ML-r2SCAN meta-GGA predicts that Ta<sub>4</sub>Ag<sub>2</sub>O<sub>11</sub> (C2/c, #15) has a modulus of rigidity (G) of 52 GPa.
ML-r2SCAN meta-GGA gives AuPaAs (P-6m2, #187) a bulk modulus B of 125 GPa.
ML-r²SCAN+rVV10 with HSE06 band edges gives Tl(0001) on LaAlO3(10−10) (rhombohedral perovskite structure) an n-type Schottky barrier of 1.44 eV.
ML-r2SCAN meta-GGA predicts that a-Hf<sub>16.2</sub>La<sub>12.1</sub>Al<sub>8.5</sub>O<sub>63.2</sub> (remark: a learned potential made the glass) has a static relative permittivity ε<sub>r</sub> of 19.0.
ML-HSE06 + SOC gives the Hg<sub>0.6875</sub>Mg<sub>0.3125</sub>Se<sub>0.1875</sub>Te<sub>0.8125</sub>–Hg<sub>0.6875</sub>Zn<sub>0.0625</sub>Cd<sub>0.25</sub>Te heterointerface, strained to CdSe<sub>0.625</sub>Te<sub>0.375</sub> (001) (remark: this method failed a lab check) a conduction-band offset (Hg<sub>0.6875</sub>Zn<sub>0.0625</sub>Cd<sub>0.25</sub>Te minus Hg<sub>0.6875</sub>Mg<sub>0.3125</sub>Se<sub>0.1875</sub>Te<sub>0.8125</sub>) of -0.12 eV.
ML-r²SCAN+rVV10 gives a-AsTeSe (atomic ratio As:Te:Se = 50:19:31) (remark: a learned potential made the glass) a Young's modulus of elasticity of 17.6 GPa.
ML-r²SCAN+rVV10 gives a-Hf<sub>29.6</sub>Sc<sub>9.4</sub>O<sub>36.6</sub>N<sub>24.4</sub> (remark: a learned potential made the glass) a formation energy of -2.92 eV/atom.
ML-r²SCAN+U and HSE06 gives PuNiCdO<sub>6</sub> (C2/c, #15) an ε(0) of 14.1.
ML-r²SCAN+rVV10 with HSE06 band edges gives P212121 BaSiO3(001) on P4/nmm NdSF(001) (remark: 4f levels left out) a valence-band offset (BaSiO<sub>3</sub> minus NdSF) of -1.26 eV.
ML-r2SCAN meta-GGA predicts that a (110)-oriented surface of Fe<sub>2</sub>Zn<sub>3</sub>SiS<sub>8</sub> (Aem2, #39) has an IP of 6.22 eV.
ML-r2SCAN meta-GGA gives a (001)-oriented surface of Zn<sub>6</sub>Al<sub>4</sub>CaNa (C2/m, #12) a specific surface energy of 0.72 J/m2.
ML-r2SCAN meta-GGA predicts that a (010)-oriented surface of WTh<sub>15</sub>O<sub>32</sub> (Pm, #6) has a specific surface energy of 1.25 J/m2.
ML-r2SCAN meta-GGA predicts that Al<sub>5</sub>Pt<sub>2</sub>Pd (I4/mmm, #139) has a formation energy of -0.84 eV/atom.
ML-r²SCAN+rVV10 gives SnRb<sub>3</sub>As<sub>2</sub>I<sub>11</sub> (P2<sub>1</sub>/c, #14) a bulk modulus B of 13.4 GPa.
ML-r²SCAN+rVV10 gives Cs2LiAs (Cmcm) an estimated electronic band gap of 1.05 eV.
ML-r²SCAN, quasi-harmonic to first order predicts that Zr<sub>2</sub>HfPrF<sub>15</sub> (P-1, #2) has an average linear CTE at 300 K (r2SCAN) of 15.0 ×10⁻⁶ K⁻¹.